Estimated by a model fitted to DFT

At the estimated r²SCAN+rVV10 level, P63/mmc Ti2InN(0001) on C2/c Al2Ge2O7(11-1) (remark: this method failed a lab check: work of separation) shows a work of separation (WoS) of 2.94 J/m2.